## BaAl [R-3m]
ML-DFT-r2SCAN results
phonon-limited resistivity at 300 K: 71 μΩ cm

## LuMnSn [P-62m]
ML-DFT-PBEsol results
phonon-limited resistivity at 300 K: 111 μΩ cm

## Co3Ir2Pt [Aea2]
ML-DFT-PBEsol results
phonon-limited resistivity at 300 K: 23.6 μΩ cm

## Mo8As5 [Pm]
ML-DFT-r2SCAN results
phonon-limited resistivity at 300 K: 108 μΩ cm

## Rh2LiNi2 [P4/mbm]
ML-DFT-r2SCAN results
phonon-limited resistivity at 300 K: 16.2 μΩ cm

## PbTi2N [Cmmm]
ML-PBEsol + SOC results
phonon-limited resistivity at 300 K: 27.5 μΩ cm

## NbFeB4 [Pbam]
ML-DFT-r2SCAN results
phonon-limited resistivity at 300 K: 39.3 μΩ cm

## YbPdP [P21]
ML-DFT-r2SCAN results
phonon-limited resistivity at 300 K: 68 μΩ cm